Estimates, from a fitted model

Table. ML-estimated band gap [eV].
Ag0.81In0.8Se2Sn0.19 is 1.29
Zn0.96Mn0.04Te [#216] is 2.28
NdMnTeO is 1.46
Mg0.94Zn0.06CN2 is 4.95
Cs3Bi0.25Sb1.75Br9 [#164] is 2.47
K5RbSi6Hg2S17 is 2.96
PrScGeO5 is 5.11
SeCl9P is 2.98
Na2Cu3Ge5O14 is 3.11
AsCdInS4 is 2.40
NaPSe2 is 2.07
Y0.13Al0.87N is 4.87
SnB4Se7 is 2.30
KBaCO3F is 6.29
Dy6CdSi2Sb4Se20 is 1.31
Ga2Bi(PO4)3 is 4.47
Co2Pd2H2Se2O11 [#57] is 2.21
Sr3B2P4 is 1.88
TlBi5O8 is 2.60
Cd0.89Ti0.11S is 2.37
Ag2SiS3 is 2.77
RuSe0.01S1.95 is 1.37
Rb2SnBr5.92I0.08 is 2.80
Gd2.8Sc1.2S6 is 1.77